Estimated by a model fitted to DFT

According to ML-predicted r2SCAN+rVV10, palladium(100) deposited on monoclinic molybdenum ditelluride (001) has an interfacial work of separation of 1.8 J/m². At the ML-predicted r2SCAN+rVV10 level, monoclinic molybdenum dioxide (010) deposited on strontium titanate (100) (remark: this method failed a lab check: work of separation) shows an interfacial work of separation of 1.17 J/m². At the ML-predicted r2SCAN+rVV10 level, manganese dioxide (100) deposited on Cu₂HgSiTe₄(001) shows an interfacial work of separation of 0.74 J/m². According to ML-predicted r2SCAN+rVV10, niobium disilicide (101̄1) deposited on scandium monosilicide (001) has an interfacial work of separation of 2.27 J/m². At the ML-predicted r2SCAN+rVV10 level, hexagonal cobalt(0001) deposited on silicon(110) (remark: this method failed a lab check: work of separation) shows an interfacial work of separation of 3.57 J/m². According to ML-predicted r2SCAN+rVV10, tantalum diboride (0001) deposited on K₃OI(100) (remark: this method failed a lab check: work of separation) has an interfacial work of separation of 1.58 J/m². At the ML-predicted r2SCAN+rVV10 level, protactinium(110) deposited on copper indium diselenide (101) (remark: this method failed a lab check: work of separation) shows an interfacial work of separation of 2.62 J/m². According to ML-predicted r2SCAN+rVV10, niobium-tin(100) deposited on copper niobium sulfide (110) (remark: this method failed a lab check: work of separation) has an interfacial work of separation of 2.21 J/m². According to ML-predicted r2SCAN+rVV10, Sr₂Ru₃O₁₀(100) deposited on gold(111) has an interfacial work of separation of 0.65 J/m². According to ML-predicted r2SCAN+rVV10, Hf₃AlN(001) deposited on magnesium(101̄1) has an interfacial work of separation of 2.53 J/m². According to ML-predicted r2SCAN+rVV10, I41/amd Sn(110) on P-3m1 Ag2F(01-11) has an interfacial work of separation of 1.33 J/m². According to ML-predicted r2SCAN+rVV10, zirconium diboride (0001) deposited on SrTiN₂(001) (remark: this method failed a lab check: work of separation) has an interfacial work of separation of 1.3 J/m². At the ML-predicted r2SCAN+rVV10 level, ScRh₃(100) deposited on BST50(110) [perovskite (100)] (remark: this method failed a lab check: work of separation) shows an interfacial work of separation of 2.81 J/m². According to ML-predicted r2SCAN+rVV10, Cmcm CaAg(010) on Pnma PbCl2(001) (remark: this method failed a lab check: work of separation) has an interfacial work of separation of 1.01 J/m². According to ML-predicted r2SCAN+rVV10, Fd-3m HfMo2(111) on Im-3m Ta(110) has an interfacial work of separation of 5.72 J/m². According to ML-predicted r2SCAN+rVV10, Hf₃Te₂(001) deposited on actinium dihydride (110) has an interfacial work of separation of 0.86 J/m². At the ML-predicted r2SCAN+rVV10 level, PrSF(001) deposited on barium telluride (100) shows an interfacial work of separation of 0.35 J/m². According to ML-predicted r2SCAN+rVV10, titanium ditelluride (0001) deposited on indium germanate (110) (remark: this method failed a lab check: work of separation) has an interfacial work of separation of 0.32 J/m². According to ML-predicted r2SCAN+rVV10, bismuth(0001) deposited on lanthanum bromide (101̄0) (remark: this method failed a lab check: work of separation) has an interfacial work of separation of 0.34 J/m². At the ML-predicted r2SCAN+rVV10 level, cesium azide (110) deposited on thorium diselenide (101) shows an interfacial work of separation of 0.22 J/m². According to ML-predicted r2SCAN+rVV10, the strontium(111)/B-terminated molybdenum diboride (0001) interface (remark: this method has passed no lab check, and failed one on pairs that react) has an interfacial work of separation of 2.92 J/m². At the ML-predicted r2SCAN+rVV10 level, zinc orthostannate (011) [spinel (111)] deposited on cubic zirconia(111) shows an interfacial work of separation of 2.59 J/m². According to ML-predicted r2SCAN+rVV10, praseodymium nitride (100) deposited on sodium hydride (100) has an interfacial work of separation of 0.42 J/m². At the ML-predicted r2SCAN+rVV10 level, Fm-3m Au(110) on R-3 Ba2BiSbO6(10-11) (remark: this method failed a lab check: work of separation) shows an interfacial work of separation of 0.76 J/m².